Estimates only: a machine-learned model predicted what each named method would give, and no value below is a calculation or measurement. Some random noise has been added.

Question: For a single Mn atom replacing Ge adjacent to Se at a site normally held by Ge in Ge, what is the binding energy (drop in energy from two distant neutral defects to one neutral pair) in surrogate HSE06? Answer: 2.13 eV.
Estimated neutral complex binding energy for Ge containing Cr at a site normally held by Ge and substitutional O on the Ge site as nearest neighbours (surrogate HSE06): 2.35 eV.
Modelling an interstitial Cu atom adjacent to As at a site normally held by Ge in germanium with surrogate HSE06, one finds that the binding energy (drop in energy from two distant neutral defects to one neutral pair) is 0.15 eV.
According to surrogate HSE06, the binding energy (separated minus paired, all defects neutral) for the Sc_i defect with the Br-on-Si substitution as its nearest neighbour in SiGe (F-43m) equals about 2.6 eV.
Based on surrogate HSE06, the binding energy of the added interstitial for Si (Fd-3m) containing Cl at an interstitial site attached to a single Be2V defect (remark: all defects neutral) is estimated at 4.8 eV.
Applied to a vacancy decorated with one Ge and two Mg on adjacent substitutional sites in silicon (remark: all defects neutral), surrogate HSE06 gives the cumulative binding energy as about 4.80 eV.
The surrogate HSE06 functional places the incremental interstitial binding energy for the complex formed when interstitial Li joins a vacancy whose nearest neighbours include two S in germanium (remark: all defects neutral) at 2.39 eV.
The pairwise binding energy that surrogate HSE06 assigns to a substitutional Zn atom as a nearest neighbour of substitutional Sr on the Ge site in Ge (remark: all defects neutral) is about 1.80 eV.
Result for the Cu interstitial held at the dopant-decorated vacancy Zn2V in germanium, surrogate HSE06 level, trap binding energy (last interstitial only, all species neutral, positive if trapped): 2.7 eV.
The complex binding energy (sum of the two neutral formation energies minus that of the neutral pair) obtained with surrogate HSE06 for vanadium at an interstitial site next to the Na-on-Ge substitution in SiGe, ordered as zinc blende (the real alloy is random) is 2.32 eV.
The neutral-interstitial binding energy obtained with surrogate HSE06 for a cluster of two Al substituted next to a vacancy in germanium with an interstitial Fe atom attached is 2.43 eV.
Within surrogate HSE06, the defect binding energy (pair and separate parts all uncharged, positive means bound) for the Br_Si substitutional defect next to the Sc interstitial in SiGe comes to about 2.1 eV.
The entry for Y substituting for Si paired with H substituting for Si at nearest-neighbour distance in SiGe, ordered as zinc blende (the real alloy is random) records the surrogate HSE06 pair binding energy (neutral charge states, negative if unbound) as 1.7 eV.
What does surrogate HSE06 give for the pair binding energy (energy of the isolated neutral defects minus that of the neutral pair) of vanadium on the Ge sublattice adjacent to Ba at a site normally held by Ge in Ge (Fd-3m)? 2.17 eV.
When a vacancy whose nearest neighbours include three In and one P in silicon (remark: all defects neutral) is treated with surrogate HSE06, the cumulative binding energy is 6.1 eV.
Based on surrogate HSE06, the binding energy of the added interstitial for W at an interstitial site bound to the As3V complex in Si (Fd-3m) (remark: all defects neutral) is estimated at about 2.2 eV.
